We used a machine-learned model to estimate what the named method would give for every value below; these are not calculations or measurements. Some random noise has been added.

Modelling the vacancy-dopant cluster BiZn3V in silicon with surrogate HSE06, one finds that the full dissociation energy (cost of separating the cluster into a vacancy and individual dopants, all neutral) is about 7.62 eV.
We consider the nearest-neighbour configuration of interstitial vanadium and one Pd atom in an interstitial position in SiGe (F-43m), for which the surrogate HSE06 binding energy (neutral pair relative to its separate neutral parts, positive if bound) is about 1.3 eV.
What does surrogate HSE06 give for the binding energy (drop in energy from two distant neutral defects to one neutral pair) of B at an interstitial site as a nearest neighbour of substitutional Cd in Si? 2.4 eV.
For the binding energy (drop in energy from two distant neutral defects to one neutral pair) for a single vanadium interstitial with substitutional Nb as its nearest neighbour in Ge, the surrogate HSE06 value is 2.14 eV.
In this work, the interstitial trapping energy for interstitial Pd trapped by the GeV complex in silicon (remark: all defects neutral) at the surrogate HSE06 level is about 4.09 eV.
Result for a monovacancy with one Si and three Sn substituted in its first shell in Ge, surrogate HSE06 level, total complex binding energy (summed formation energies of the neutral constituents minus that of the neutral cluster): 1.49 eV.
Checked the surrogate HSE06 neutral-state binding energy for SiGe, ordered as zinc blende (the real alloy is random) with the Au_i defect sitting right next to the F interstitial and got about 1.75 eV.
Surrogate HSE06 neutral-pair binding energy for Sn at a site normally held by Ge with one Na atom in place of a host Ge atom as its nearest neighbour in SiGe, ordered as zinc blende (the real alloy is random): 0.3 eV.
At the surrogate HSE06 level, the total binding energy for the vacancy-centred BiSn3V cluster in Ge (remark: all defects neutral) is about 3.53 eV.
With the surrogate HSE06 functional, the neutral binding energy (referenced to the two isolated neutral defects, positive if pairing is favoured) for one Pd atom in an interstitial position directly beside an extra F atom between lattice sites in SiGe works out to 0.8 eV.
